Estimates from a network trained on simulations for known or invented materials (not calculations)

| Crystal | Theory | Remark | Predicted E$_g$ (Tauc) [eV] |
|---|---|---|---|
| a-P-Sb-Ag-Se (23 at.% Sb, 20 at.% Ag and 15 at.% Se, balance P) | ML-r2SCAN with HSE06's shift | a learned potential made the glass; this method failed a lab check | 0.43 |